Machine-learning estimates for known or invented materials.

Calculations on Os on the Mg site (Os(Mg)) in monoclinic Mg₂Ge₂As₃P (space group C2/m, No. 12) with ML-HSE06 (remark: further charges may be stable) yield a donor level (+1/0) above E_v of 0.58 eV.
Calculations on hexagonal La₁₂MgNi₇ (space group P6̄, No. 174) with ML-r2SCAN yield a predicted VBM–CBM gap of 0.00 eV.
With ML-r2SCAN+U, we obtain for a neutral O vacancy in YMnO2 (space group P4/mmm) (O-rich) an energy of formation of 5.81 eV.
Calculations on FeB-type ZrSi(210) with a Ce(001) overlayer with ML-r2SCAN+rVV10 (remark: this method failed a lab check) yield a reversible work per unit area to separate the interface into two free surfaces of 2.62 J/m².